# Predictions of a model fitted to DFT

Calculations on Pd$_3$CuCo$_4$Ga$_5$Ti$_3$ (space group Cmmm) with ML-DFT-r2SCAN yield a rms Fermi velocity of 3.79 ×10⁵ m/s.
With ML-DFT-r2SCAN, we obtain for IrCu$_9$Cr$_2$YSr$_2$ (space group Cmcm) a rms Fermi velocity of 3.09 ×10⁵ m/s.
Calculations on La2Sc4NiB4Rh3 (space group P3m1) with ML-DFT-r2SCAN yield a rms Fermi velocity of 2.78 ×10⁵ m/s.
With ML-DFT-r2SCAN, we obtain for Ca$_2$RhAu intermetallic (space group P4/mmm) a rms Fermi velocity of 7.23 ×10⁵ m/s.
Calculations on Th3Co2Si3 (space group Cmcm) with ML-DFT-r2SCAN yield a rms Fermi velocity of 2.22 ×10⁵ m/s.
Calculations on La$_{12}$Sb$_4$P$_6$SeS (space group P$\bar{6}$m2) with ML-r²SCAN+rVV10 yield a rms Fermi velocity of 4.01 ×10⁵ m/s.
With ML-DFT-r2SCAN, we obtain for Zr8Sn4CN3 (space group P-3m1) a rms Fermi velocity of 6.34 ×10⁵ m/s.
With ML-DFT-r2SCAN, we obtain for YTi$_3$Bi$_4$ intermetallic (space group Cm) a rms Fermi velocity of 2.70 ×10⁵ m/s.
With ML-DFT-r2SCAN, we obtain for Nb$_3$N$_2$ (niobium nitride) (space group P$\bar{3}$1m) a rms Fermi velocity of 4.14 ×10⁵ m/s.
With ML-DFT-r2SCAN, we obtain for Ca$_2$Ir$_7$Al$_{12}$ intermetallic (space group P$\bar{6}$) a rms Fermi velocity of 4.12 ×10⁵ m/s.
With ML-DFT-r2SCAN, we obtain for MgZrNi$_2$Zn$_2$ intermetallic (space group P$\bar{3}$m1) a rms Fermi velocity of 4.77 ×10⁵ m/s.
With ML-DFT-r2SCAN, we obtain for Hf5Co6Al (space group Immm) a rms Fermi velocity of 4.08 ×10⁵ m/s.